Approximate values from a learned model for possibly hypothetical materials

We ran ML-r2SCAN+rVV10 on BaMnSc$_2$S$_5$(031) surface in Amm2 and found that its IP is 4.9 eV. We ran ML-r2SCAN+U on K$_4$ZnSnV$_4$O$_{14}$ in P$\bar{4}$ and found that its modulus of rigidity is 16 GPa.